| Compound | Space group | Functional | Electron polaron mass [m_e] |
|---|---|---|---|
| Sc2O2S | C2/m | ML-r²SCAN | 1.6 |
| Ba2ScInS5 | Cmc21 | ML-r²SCAN+rVV10 and r²SCAN | 0.8 |
| CsKMg2P2 | P4mm | ML-r²SCAN+rVV10 and r²SCAN | 0.34 |
| ZnHg3S4 | No. 160 | ML-r²SCAN | 0.06 |
| CaSi2O5 | Cmce | ML-r²SCAN | 0.8 |
| BaLa2HgO5 | No. 137 | ML-r²SCAN | 1.4 |
| SrAl2GeO3N2 | P212121 | ML-r²SCAN | 0.6 |
| SrCaSeTe | No. 160 | ML-r²SCAN+rVV10 and r²SCAN | 0.5 |
| Ca2Cu2Al3 | No. 12 | ML-r²SCAN | 0.7 |
| BeSnAs2 | No. 122 | ML-r²SCAN+rVV10 and r²SCAN | 0.32 |
| Ba2Li2O3 | C2/m | ML-r²SCAN | 2.7 |
| Mg2CdO3 | No. 9 | ML-r²SCAN | 0.39 |
| Bi3TaO7 | No. 2 | ML-r²SCAN | 2.6 |
| Tl3B3S10 | P-1 | ML-r²SCAN | 2.3 |
| Cs2Sr3Br8 | No. 12 | ML-r²SCAN+rVV10 and r²SCAN | 0.9 |
| VP2Se6 | No. 1 | ML-r²SCAN+rVV10 and r²SCAN | 1.2 |
| YFe(CN)6 | No. 194 | ML-r²SCAN | 2.8 |
| LiAgO2 | P-1 | ML-r²SCAN | 1.4 |
| KTmO2 | No. 146 | ML-r²SCAN | 0.8 |
| Mn3PaO6 | No. 1 | ML-r²SCAN | 5 |
| RbNaPbO3 | No. 63 | ML-r²SCAN+rVV10 and r²SCAN | 0.6 |
| Tl2PI2 | C2/m | ML-r²SCAN+rVV10 and r²SCAN | 0.5 |
| BaCa2WN4 | No. 31 | ML-r²SCAN | 1.7 |
| BaLa2SnO6 | No. 148 | ML-r²SCAN | 1.0 |